# Estimates from a network trained on simulations for real and hypothetical materials (not first-principles results)

ML-r2SCAN meta-GGA run on K2LiScF6 in Fm-3m finished: effective mass of holes = 4.9 m_0
ML-r2SCAN with HSE06's shift run on a-Si26.8Al13.8O29.7N29.7 (remark: a learned potential made the glass; this method failed a lab check) finished: predicted optical band gap E_g from the Tauc plot = 5.14 eV
ML-r2SCAN with HSE06 band edges run on Bi2Mg4O9 in P-3c1, No. 165, F_O center (remark: further charges may be stable) finished: (0/-1) charge transition level above the VBM = 2.58 eV
ML-r2SCAN+rVV10 run on ordered NaBr0.5Cl0.5 in Fm-3m, No. 225 finished: effective mass of holes = 2.18 m_0
ML-r2SCAN meta-GGA run on Co solute in Ru at 500 K finished: GB segregation free energy = -0.33 eV
an ML model of a dielectric-dependent hybrid+SOC run on interface of LaAlO3 with NaSbO3, coherently strained to (001)-oriented SrTiO3 (remark: this method failed a lab check) finished: CBO (NaSbO3 relative to LaAlO3) = -2.82 eV
ML-HSE06 hybrid DFT run on RbLaF4(013) surface in Pnma, No. 62, from the bulk band edges finished: E_vac − E_VBM = 9.21 eV
ML-HSE06 hybrid DFT run on Fe3Ge2O8(001) surface in P2_1/c, No. 14, from the bulk band edges finished: E_vac − E_VBM = 6.67 eV